The (001) surface of Mg2(CH2O2N)(AlO3) [C2] was studied in ML-r2SCAN+rVV10, where its valence band maximum below the vacuum level equals 6.1 eV.

Within ML-r2SCAN, the (01-11) facet of CaMgAlCN [P3m1, no. 156] is found to have a valence band maximum below the vacuum level of 3.1 eV.

The (02-21) surface of Sr2BN2Cl [R-3m] was studied in ML-r2SCAN, where its valence band maximum below the vacuum level equals 3.8 eV.

Within ML-r2SCAN+rVV10, the (101) surface of CdTe2 [P-421m] is found to have a valence band maximum below the vacuum level of 5.2 eV.

The (100) facet of SnSiSe4 [I-4, no. 82] was studied in ML-r2SCAN, where its valence band maximum below the vacuum level equals 5.9 eV.

The (130) surface of Al2Se2S [Imm2] was studied in ML-r2SCAN, where its valence band maximum below the vacuum level equals 6.6 eV.

The (010) facet of Rb2Se2Te [Cmc2_1, no. 36] was studied in ML-r2SCAN+rVV10, where its valence band maximum below the vacuum level equals 3.6 eV.

The (010) facet of Be2GeSiN4 [Pc, no. 7] was studied in ML-r2SCAN, where its valence band maximum below the vacuum level equals 6.1 eV.

Within ML-r2SCAN+rVV10, the (210) facet of low-temperature tetragonal La2CoO4 is found to have a valence band maximum below the vacuum level of 4.0 eV.

The (110) facet of Cs2Bi6As3Se8S [C2/c, no. 15] was studied in ML-r2SCAN, where its valence band maximum below the vacuum level equals 4.5 eV.

The (001) surface of K7V9Pb7O33 [P-42m] was studied in ML-r2SCAN+U, where its valence band maximum below the vacuum level equals 5.2 eV.

The (10-1) facet of BiAlO3 [P2_1/c, no. 14] was studied in ML-r2SCAN, where its valence band maximum below the vacuum level equals 5.7 eV.

The (010) facet of Ag3Mg2P5O16 [P2/c, no. 13] was studied in ML-r2SCAN+U, where its valence band maximum below the vacuum level equals 6.6 eV.

Within ML-r2SCAN, the (111) facet of Y4Zr3O12 [P-1, no. 2] is found to have a valence band maximum below the vacuum level of 6.3 eV.

The (2-1-13) facet of BaSrYTaO6 [R3, no. 146] was studied in ML-PBEsol, where its valence band maximum below the vacuum level equals 5.3 eV.

The (110) facet of CaGd2Ga2O7 [P4/ncc, no. 130] was studied in ML-r2SCAN, where its valence band maximum below the vacuum level equals 5.4 eV.

Within ML-r2SCAN, the (001) surface of Pd2VO6 [P42/mnm] is found to have a valence band maximum below the vacuum level of 6.1 eV.

Within ML-r2SCAN+rVV10, the (11-3) facet of Cd2SnGeN4 [Pc, no. 7] is found to have a valence band maximum below the vacuum level of 5.3 eV.

Within ML-r2SCAN, the (001) facet of RbAlS2 [C2/c, no. 15] is found to have a valence band maximum below the vacuum level of 5.3 eV.

The (100) facet of MgHg2Se2S [Cmc2_1, no. 36] was studied in ML-r2SCAN, where its valence band maximum below the vacuum level equals 6.1 eV.

The (101) facet of Be3Sb2 [P4_2/nmc, no. 137] was studied in ML-r2SCAN+rVV10, where its valence band maximum below the vacuum level equals 4.5 eV.

The (102) facet of MgBe3Te4 [I-42m, no. 121] was studied in ML-r2SCAN+rVV10, where its valence band maximum below the vacuum level equals 5.7 eV.

The (100) facet of Ca3Ga4O9 [P-1, no. 2] was studied in ML-r2SCAN, where its valence band maximum below the vacuum level equals 5.8 eV.

Within ML-r2SCAN+rVV10, the (210) facet of C26H26F2O2Ti [C2, no. 5] is found to have a valence band maximum below the vacuum level of 5.5 eV.